Surrogate-model predictions

hexagonal C(0001)/rhombohedral GeTe(112̄0) / estimated r²SCAN+rVV10 (remark: this method failed a lab check: work of separation) / work of separation (WoS): 0.32 J/m²
Fm-3m YN(100) on Pbca ZnSb(100) / estimated r²SCAN+rVV10 / work of separation (WoS): 0.56 J/m²
Be(101̄0)/InBi(001) / estimated r²SCAN+rVV10 / work of separation (WoS): 0.83 J/m²
PdHg(110)/GaSe(0001) [P6₃/mmc] / estimated r²SCAN+rVV10 (remark: this method failed a lab check: work of separation) / work of separation (WoS): 0.45 J/m²
TaAs(001)/ZnSnSb₂(100) / estimated r²SCAN+rVV10 (remark: this method failed a lab check: work of separation) / work of separation (WoS): 1.99 J/m²
NbIr₃(110)/TaSe₃(001) / estimated r²SCAN+rVV10 / work of separation (WoS): 2.46 J/m²
CoF₂(110)/HgI₂(001) / estimated r²SCAN+rVV10 / work of separation (WoS): 0.24 J/m²
Ni₂In₃(011̄1)/NbSe₂(0001) / estimated r²SCAN+rVV10 / work of separation (WoS): 1.16 J/m²